Estimated by a model fitted to DFT

When Co on the C site paired with a C vacancy in charge state 0 in SiC (space group P63mc) (4H) is calculated with ML-r2SCAN, the kinetic barrier to long-range diffusion is 3.83 eV. When the Te_O–V_O complex [+2] in θ-Al2O3 is calculated with ML-HSE06, the rate-limiting migration barrier is 3.09 eV. We ran ML-HSE06 on Br(i) in the -1 charge state in CdTe (zinc-blende) and found that its migration barrier is 0.92 eV. We ran estimated r2SCAN on Ta interstitial [+1] in MoS2 (space group P63/mmc) (bulk 2H) and found that its energy barrier for diffusion (excluding formation) is 1.49 eV. When vanadium migration by the interstitial mechanism in SiGe (space group F-43m) (ordered zinc-blende, charge +2) is calculated with ML-predicted r2SCAN, the migration barrier is 1.54 eV. When Au interstitial with charge +1 in zinc-blende AlAs is calculated with ML-estimated r2SCAN, the diffusion barrier is 0.43 eV. We ran ML-predicted r2SCAN on the +1 state of diffusing P interstitials in germanium and found that its migration energy is 0.42 eV. We ran estimated HSE06 on substitutional Hf on the Y sublattice diffusing with a Y vacancy with charge -2 in rhombohedral YOF and found that its rate-limiting migration barrier is 3.16 eV. When Ru in interstitial configuration, q = +4 in HfO2 (polar orthorhombic) is calculated with estimated r2SCAN, the migration energy is 3.09 eV. We ran surrogate r2SCAN on Sb in interstitial configuration [+3] in bixbyite Sc2O3 and found that its kinetic barrier to long-range diffusion is 1.85 eV. When Sc on Ca moving with a neighbouring V_Ca in the -1 charge state in fluorite CaF2 is calculated with estimated r2SCAN, the hopping barrier for long-range diffusion is 2.55 eV. We ran ML-HSE06 on interstitially diffusing Mo carrying total charge +2 in rhombohedral LaAlO3 and found that its kinetic barrier to long-range diffusion is 2.34 eV. When N in interstitial configuration with charge +3 in wurtzite ZnO is calculated with ML-predicted r2SCAN, the hopping barrier for long-range diffusion is 1.42 eV. We ran surrogate HSE06 on interstitial Cr carrying total charge +3 in ZrO2 (tetragonal) and found that its diffusion barrier is 2.4 eV. When P_int in the +1 charge state in wurtzite BeO is calculated with ML-estimated r2SCAN, the activation energy for migration is 1.71 eV. When the interstitial F atom with charge +1 in SrTiO3 (space group I4/mcm) (tetragonal) is calculated with surrogate r2SCAN, the kinetic barrier to long-range diffusion is 1.74 eV. When Ga_i(+3) in Si2N2O (orthorhombic) is calculated with ML-predicted r2SCAN, the migration barrier is 0.71 eV. We ran ML-estimated r2SCAN on Cl interstitial [-1] in Si (diamond-cubic) and found that its migration barrier is 1.21 eV. When Sc migration by the interstitial mechanism in HfZrO4 (space group Pc) (ordered ferroelectric, charge +3) is calculated with ML-predicted HSE06, the hopping barrier for long-range diffusion is 2.49 eV. We ran estimated r2SCAN on diffusing N interstitials [+1] in HfSiO4 (zircon-type) and found that its rate-limiting migration barrier is 1.89 eV. We ran ML-estimated r2SCAN on Cl on the N site paired with a N vacancy in charge state -1 in BN (zinc-blende) and found that its migration barrier is 7.32 eV. When mobile interstitial Fe with charge +2 in LiTaO3 (rhombohedral) is calculated with surrogate r2SCAN, the activation energy for migration is 1.81 eV. We ran ML-r2SCAN on interstitial As in charge state +1 in In2O3 (space group Ia-3) (bixbyite) and found that its kinetic barrier to long-range diffusion is 1.24 eV. We ran ML-HSE06 on Sb in interstitial configuration carrying total charge -1 in ZnS (zinc-blende) and found that its migration energy is 0.75 eV.